Surrogate-model predictions

zircon-type HfSiO4, Ta_Hf-Ta_Si complex by ML-predicted HSE06 → binding energy of the pair in charge state -4 0.85 eV
bixbyite Y2O3, interstitial C next to interstitial N by estimated HSE06 → pair binding energy (C_i(+2) + N_i(+1) → C_i–N_i(+3)) 2.23 eV
cubic InP (F-43m), V_In-Fe_i pair by ML-HSE06 → binding energy in the neutral charge state 2.5 eV
cubic In2O3, complex of an Ag atom occupying an In site and Ga replacing an In atom by ML-estimated HSE06 → binding energy (positive if they attract) (Ag_In(-2) + Ga_In(0) → Ag_In–Ga_In(-2)) 0.06 eV